About these data: all values are estimated by a machine-learned model of the named method and are neither calculated nor measured. Some random noise has been added.

With exchange and correlation described by estimated r2SCAN, the segregation energy (final minus initial energy as the dopant leaves the semiconductor interior for the best interface site) for the Ta interstitial sitting between the TiGe2 (C54) film and the Ge(111) surface (remark: an idealized interface) is -3.1 eV.
System: Mg(0001) bonded to B-ended ScB2(11-21) (aluminium diboride structure) with an amount of Cr equivalent to 0.57 ML in between (remark: not checked against measurements); functional: estimated r2SCAN; film-substrate work of separation (including relaxation, with the impurity remaining on the surface where it is more stable): about 2.14 J/m².
Method: estimated HSE06; property: pair stabilization energy (energy saved by combining two neutral defects into a neutral complex); structure: a defect pair in zircon, ZrSiO4 with one N atom in place of a host O atom next to Sn on the Zr sublattice; value: 0.54 eV.
In the estimated r2SCAN+rVV10 description of an interface holding H at a coverage of 0.79 ML between RuAl(110) and Y-ended YB2(11-21) (aluminium diboride structure) (remark: this method has passed no lab check, and failed one on pairs that react), the relaxed separation work is 2.5 J/m2.
For the binding energy (neutral pair relative to its separate neutral parts, positive if bound) for the Zr_In substitutional defect and the Mo interstitial in adjacent positions in the InGaAs2 lattice, the estimated HSE06 value is 1.23 eV.
For reference, the estimated HSE06 capture energy (drop in energy on adding one neutral interstitial to the neutral cluster) for a dopant-vacancy complex of composition Sb4V in Ge after capturing interstitial Zr is about 1.7 eV.
With exchange and correlation described by estimated HSE06, the pair binding energy (energy of the isolated neutral defects minus that of the neutral pair) for a single B adatom directly beside the Zr-on-Te substitution in monolayer MoTe2 is 2.1 eV.
With exchange and correlation described by estimated r2SCAN, the segregation energy (best interface site versus semiconductor bulk, negative values favour pile-up) for an interstitial Nb atom in the interfacial region of Cu (fcc)/Ge(001) (remark: an idealized interface) is about -2.3 eV.
With the estimated HSE06 functional, the binding energy for one Br atom in place of a host S atom and Cu substituting for Mo side by side in monolayer MoS2 (remark: all defects neutral) works out to 2.6 eV.
In the case of the Sn-on-Ge substitution and substitutional Cu on the Si site on neighbouring sites in SiGe, ordered as zinc blende (the real alloy is random), the pair binding energy (energy of the isolated neutral defects minus that of the neutral pair) from estimated HSE06 is about 0.07 eV.
For the pairing energy (isolated neutral defects minus neutral pair, positive if bound) for Hf at a site normally held by Al with a single Ru atom replacing Al as its nearest neighbour in α-Al2O3, the estimated HSE06 value is about 2.14 eV.
For the nearest-neighbour pair of H on the Si sublattice and the Mn_i defect in SiGe, the binding energy (energy released when two neutral defects form a neutral pair) expected from estimated HSE06 is 2.4 eV.
For the dopant segregation energy (best interface site relative to the semiconductor interior, negative if the interface is preferred) of one Pt atom in an interstitial position at the boundary between Si(001) and a film of Sc3Si5 (remark: an idealized interface), estimated r2SCAN yields -3.24 eV.
Estimated defect-pair binding energy (all species neutral, positive for attraction) for the nearest-neighbour pair of Nb on a host lattice site and substitutional Sb on the Si site in Si (Fd-3m) (estimated HSE06): about 1.5 eV.
Estimated r2SCAN relaxed separation work (lower of the values for leaving the impurity on the film or on the substrate) for the K(110)/TiN(110) (rock salt structure) junction incorporating 2.6 atoms of F per square nanometre (remark: not checked against measurements): 0.80 J/m2.
Using estimated HSE06, we find that the pair binding energy (neutral charge states, negative if unbound) for one Si atom in place of a host Sr atom and Hf substituting for Ti side by side in tetragonal SrTiO3 is 0.7 eV.
